Learned estimates of DFT results for possibly hypothetical materials.

ML-r2SCAN with HSE06's shift gives amorphous ZnO/B2O3-doped SiO2 (9.2 mol% ZnO and 2.6 mol% B2O3) (remark: a learned potential made the glass; this method failed a lab check) a predicted E_g (Tauc) of 6.26 eV. ML-r²SCAN predicts that a-Ga0.92La0.08O1.15N0.24 (remark: a learned potential made the glass) has a predicted band gap (tail states included) of 2.66 eV. ML-r²SCAN predicts that the (100) La(SiO3)F surface (space group #11) has a surface formation energy of 0.65 J m⁻². ML-r2SCAN+rVV10 predicts that P3221 SiO2(10-10) on P-3m1 Cs2PtC2(10-10) (remark: this method failed a lab check) has a separation work of 0.92 J m⁻².